Pnma CaSnO3(001) on Fm-3m NaBr(100) was studied in ML-r2SCAN+rVV10 (remark: this method failed a lab check), where its interfacial work of separation equals 0.57 J m⁻².